Surrogate-model predictions

2H-MoS2 (P63/mmc), interstitial F next to interstitial H / ML-predicted HSE06 / binding energy of the complex (F_i^- + H_i^+ -> (F_i-H_i)^0, > 0 is attractive): 0.95 eV
wurtzite BeO (P6_3mc), Be-site Mg adjacent to interstitial Cu / estimated HSE06 (remark: shallow levels aren't counted) / (-/2-) defect level above the top of the valence band: 9.15 eV
alpha-quartz SiO2 (P3221), vacancy of O next to interstitial F / ML-predicted HSE06 / binding energy of the complex (neutral pair from neutral constituents, > 0 is attractive): 3.03 eV
SnO (P4/nmm), Cr migration by the interstitial mechanism, tetragonal, charge +2 / ML-estimated r2SCAN / migration barrier: 0.72 eV
4H-SiC, Si-site As adjacent to Si-site S / ML-HSE06 (remark: shallow levels aren't counted) / (3+/2+) defect level above the top of the valence band: 1.26 eV
fluorite-type CaF2, Sb interstitial migration, 1- charge state / ML-estimated r2SCAN / migration barrier: 0.7 eV
corundum (Al2O3), O-site F adjacent to Al-site Sn / surrogate HSE06 (remark: shallow levels aren't counted) / (2-/4-) defect level above the top of the valence band: 8.02 eV
monoclinic Ga2O3, Ga-site Li adjacent to interstitial Cu / ML-estimated HSE06 / binding energy of the complex (Li_Ga^0 + Cu_i^2+ -> (Li_Ga-Cu_i)^2+, > 0 is attractive): 1.38 eV